Machine-learning estimates, not calculations

monoclinic HfO2 (P21/c), Li_i interstitial beside a Nb_Hf substitution
functional: surrogate HSE06
energy released by the reaction Nb_Hf(-1) + Li_i(0) → Nb_Hf–Li_i(-1): 0.37 eV

4H-SiC (P63mc), nearest-neighbour configuration of substitutional P on the Si site and Sb substituting for Si
functional: estimated HSE06
neutral binding energy: 0.15 eV